Surrogate-model predictions

Crystal; Symmetry; System; Functional; Binding energy (positive if they attract) (B_Hf(+1) + Cu_i(+2) → B_Hf–Cu_i(+3)) [eV]
o-HfO2; Pca21; nearest-neighbor pair of a Cu atom at an interstitial site and a B atom occupying a Hf site; surrogate HSE06; 1.54